Estimates for ideal, clean interfaces

## I41md TaP(103) on R-3m Sr2NBr(10-14)
ML-predicted r2SCAN+rVV10 results
remark: this method failed a lab check: work of separation
work of separation: 1.04 J/m^2

## zinc-blende BeTe(110) grown on tetragonal CuBSe2(101)
ML-predicted r2SCAN+rVV10 results
work of separation: 0.68 J/m^2

## tetragonal PdHg(110) grown on δ-Ni2Si(101)
ML-predicted r2SCAN+rVV10 results
work of separation: 2.87 J/m^2

## film of Fe(110) on AlN(11−20) (wurtzite type)
ML-predicted r2SCAN+rVV10 results
remark: this method failed its lab check
work of separation: 2.57 J/m^2

## tetragonal AgGaSe2(110) grown on trigonal ThCu2P2(0001)
ML-predicted r2SCAN+rVV10 results
work of separation: 0.55 J/m^2

## cubic K2Se(110) grown on antiperovskite K3OI(110)
ML-predicted r2SCAN+rVV10 results
work of separation: 0.26 J/m^2

## β′-NbRu(101) grown on bcc V(111)
ML-predicted r2SCAN+rVV10 results
work of separation: 4.74 J/m^2

## B2 TbMg(110) grown on orthorhombic SnS(100)
ML-predicted r2SCAN+rVV10 results
remark: this method failed a lab check: work of separation
work of separation: 1.57 J/m^2

## hexagonal TaB2(0001) grown on α-W(111)
ML-predicted r2SCAN+rVV10 results
work of separation: 5.26 J/m^2

## CsCl-type YbIn(100) grown on tetragonal Pd4S(001)
ML-predicted r2SCAN+rVV10 results
work of separation: 3.94 J/m^2

## P4/mmm CuAu(001) on P21 Te2O5(001)
ML-predicted r2SCAN+rVV10 results
remark: this method failed a lab check: work of separation
work of separation: 1.33 J/m^2

## Fm-3m ZrB12(100) on Pnma Ba3GeO(010)
ML-predicted r2SCAN+rVV10 results
remark: this method failed a lab check: work of separation
work of separation: 1.76 J/m^2

## I4/m Nb4N5(001) on P42/mnm MgF2(100)
ML-predicted r2SCAN+rVV10 results
remark: this method failed a lab check: work of separation
work of separation: 1.04 J/m^2

## hexagonal SrAg5(0001) grown on cubic SrCl2(111)
ML-predicted r2SCAN+rVV10 results
remark: this method failed a lab check: work of separation
work of separation: 0.4 J/m^2

## P-6m2 MoC(11-20) on I4/mmm WSi2(101)
ML-predicted r2SCAN+rVV10 results
work of separation: 3.4 J/m^2

## rock-salt InTe(100) grown on orthorhombic TcP3(100)
ML-predicted r2SCAN+rVV10 results
remark: this method failed a lab check: work of separation
work of separation: 0.91 J/m^2

## hexagonal Y5Ge3(0001) grown on rhombohedral PdCoO2(01-15)
ML-predicted r2SCAN+rVV10 results
work of separation: 4 J/m^2

## fcc Au(110) grown on hexagonal LaZn5(11-21)
ML-predicted r2SCAN+rVV10 results
work of separation: 2.87 J/m^2

## Pm-3n W(111) on R-3m RbTbSe2(0001)
ML-predicted r2SCAN+rVV10 results
remark: this method failed a lab check: work of separation
work of separation: 0.59 J/m^2

## FeB-type ZrGe(110) grown on cubic ZnSe(110)
ML-predicted r2SCAN+rVV10 results
remark: this method failed a lab check: work of separation
work of separation: 1.1 J/m^2

## cubic KBr(110) grown on monoclinic Pb2O3(100)
ML-predicted r2SCAN+rVV10 results
work of separation: 0.38 J/m^2

## L10 NbIr(110) grown on β-NaN3(11-20)
ML-predicted r2SCAN+rVV10 results
remark: this method failed a lab check: work of separation
work of separation: 1.34 J/m^2

## P63/m Nb3S4(10-10) on P-6m2 WN(10-12)
ML-predicted r2SCAN+rVV10 results
work of separation: 2.39 J/m^2

## P4/mbm Mo3B2(100) on P42/mnm TaO2(110)
ML-predicted r2SCAN+rVV10 results
work of separation: 2.68 J/m^2